Estimated by a model fitted to DFT

Mobile interstitial Bi with charge +5 in Al2O3 [C2/m] (θ-phase) was studied in ML-predicted r2SCAN, where its hopping barrier for long-range diffusion equals 2.55 eV.
The Be_Zr-In_Zr complex in monoclinic ZrO2 [P21/c] was studied in ML-estimated HSE06, where its neutral complex dissociation energy equals 1.21 eV.
Within estimated r2SCAN, As interstitial with charge +3 in litharge-type SnO is found to have a rate-limiting migration barrier of 1.02 eV.
Within estimated HSE06, Ni replacing a Hf atom paired with a Li interstitial in monoclinic HfO2 [P21/c] is found to have a pair binding energy at total charge +1 of 0.61 eV.
Within surrogate HSE06, Mo on In's site next to Sc on In's site in bixbyite In2O3 is found to have a binding energy (positive if they attract) (Mo_In(+1) + Sc_In(0) → Mo_In–Sc_In(+1)) of 0.05 eV.
Within ML-predicted HSE06, one N atom in an interstitial position and the P_Se substitutional defect on neighbouring sites in 2H-WSe2 [P63/mmc] (remark: shallow levels aren't counted) is found to have a transition level above valence band (+1/0) of 0.62 eV.
Within ML-estimated HSE06, the F_P-O_P pair in zinc-blende InP (remark: shallow levels aren't counted) is found to have a transition level above valence band (+2/+1) of 0.58 eV.
Within ML-estimated HSE06, substitutional niobium on the zinc sublattice paired with a Cl_i interstitial in wurtzite ZnO is found to have an energy released by the reaction Nb_Zn(+2) + Cl_i(+1) → Nb_Zn–Cl_i(+3) of -0.83 eV.
A complex of a vacant In site and Be occupying one Zn site at nearest-neighbour separation in InGaZnO4 [P2/m] (an ordered alloy) was studied in ML-predicted HSE06 (remark: shallow levels aren't counted), where its transition level above valence band (+1/0) equals 0.7 eV.
Within estimated HSE06, beryllium substituting for boron paired with selenium replacing a nitrogen atom in h-BN [P63/mmc] is found to have a binding energy (positive if they attract) (Be_B(0) + Se_N(+1) → Be_B–Se_N(+1)) of 1.4 eV.
Within surrogate HSE06, a complex of N in place of one Si atom and a Pd_Si substitution in silicon (remark: shallow levels aren't counted) is found to have a transition level above valence band (0/-1) of 0.62 eV.
Within ML-predicted HSE06, an interstitial Cl atom with substitutional W on the Mo site as its nearest neighbour in molybdenite (MoS2) [P63/mmc] (remark: shallow levels aren't counted) is found to have a 0/-1 level relative to the VBM of 1.22 eV.
Within surrogate HSE06, F on N's site next to S on O's site in sinoite (Si2N2O) is found to have an energy lowering upon pairing, F_N(0) + S_O(0) → F_N–S_O(0) of 0.85 eV.
The V_Cu-N_i complex in Cu2O [Pn-3m] was studied in ML-HSE06, where its neutral complex dissociation energy equals 2.46 eV.
Within estimated HSE06, substitutional antimony on the silicon sublattice paired with a C_i interstitial in 4H-SiC is found to have a binding energy for all-neutral constituents of 1.08 eV.
P on O's site next to Ta on La's site in hexagonal La2O3 was studied in estimated HSE06 (remark: shallow levels aren't counted), where its +1/-1 charge-state transition energy above the VBM equals 4.52 eV.
The As_N-Ni_i pair in wurtzite AlN was studied in ML-estimated HSE06, where its binding energy (positive if they attract) (As_N(+2) + Ni_i(+2) → As_N–Ni_i(+4)) equals -0.89 eV.
Within ML-predicted HSE06, a single Sn atom replacing C and one Ag atom in place of a host C atom side by side in C [Fd-3m] (remark: shallow levels aren't counted) is found to have a transition level below conduction band (0/-1) of 3.49 eV.
Cu_Si + V_Si complex in NiSi2 (fluorite-type) was studied in surrogate r2SCAN, where its migration barrier equals 1.69 eV.
Within estimated HSE06, a nearest-neighbor pair of an extra, interstitial H atom and Mo on the B site in zinc-blende BAs is found to have a pair binding energy at total charge +1 of 1.39 eV.
Within ML-estimated HSE06, Ge on Zr's site next to interstitial Be in HfZrO4 [Pc] (an ordered alloy) is found to have a fixed-charge binding energy for Ge_Zr(0) + Be_i(+2) → Ge_Zr–Be_i(+2) of 0.68 eV.
Niobium on the gallium site next to substitutional yttrium on the gallium sublattice in zinc-blende GaAs was studied in surrogate HSE06 (remark: shallow levels aren't counted), where its +2/+1 level relative to the VBM equals 0.42 eV.
Within ML-estimated HSE06, an extra Cl atom between lattice sites next to Ga at a site normally held by Sb in zinc-blende GaSb is found to have a binding energy of the complex formed via Ga_Sb(-1) + Cl_i(+1) → Ga_Sb–Cl_i(0) of 0.97 eV.
The Ge-on-Hf substitution immediately neighbouring substitutional B on the Hf site in hafnon, HfSiO4 was studied in ML-predicted HSE06 (remark: shallow levels aren't counted), where its position of the -4/-5 level above the VBM equals 7.21 eV.
Within ML-estimated HSE06, a Ga atom occupying a F site paired with Mg substituting for Ca in CaF2 [Fm-3m] is found to have a pair binding energy for a Fermi level at the conduction band's bottom of 0.65 eV.
Within ML-estimated HSE06, one Se atom in place of a host O atom directly beside N on the O sublattice in β-Ga2O3 is found to have a pair binding energy (N_O(+1) + Se_O(+2) → N_O–Se_O(+3)) of 0.79 eV.
A single Te atom replacing O adjacent to one Cl atom in place of a host O atom in rutile SnO2 [P42/mnm] was studied in ML-estimated HSE06, where its binding energy of the complex formed via Cl_O(+1) + Te_O(0) → Cl_O–Te_O(+1) equals 0.41 eV.
Within ML-predicted HSE06, a Mn atom occupying a Ge site next to interstitial C in argutite (GeO2) (remark: shallow levels aren't counted) is found to have a +3/+1 thermodynamic level (from VBM) of 1.58 eV.
The -2 state of Ni(Ga) diffusing via V(Ga) in zinc-blende GaP was studied in surrogate r2SCAN, where its migration enthalpy equals 2.14 eV.
Interstitial Mn next to interstitial O in rock-salt MgO was studied in ML-HSE06, where its pair binding energy at total charge 0 equals 1.49 eV.
Diffusing Co interstitials, q = +1 in ZnSe (zinc-blende) was studied in ML-estimated r2SCAN, where its migration barrier equals 0.44 eV.
A complex of an As_Ge substitution and an extra, interstitial lithium atom in Ge-I was studied in ML-predicted HSE06, where its neutral complex dissociation energy equals 0.05 eV.